Surrogate-model predictions (not first-principles results).

Calculations on 1L-PtSe2 in contact with Zn (0001) with ML-r2SCAN+rVV10 with HSE06 band edges (remark: this method failed a lab check) yield an n-SBH of 0.61 eV.
Calculations on 1L-PtTe2 in contact with Pt (100) with ML-r2SCAN+rVV10 with HSE06 band edges (remark: this method failed a lab check) yield an n-SBH of 1.00 eV.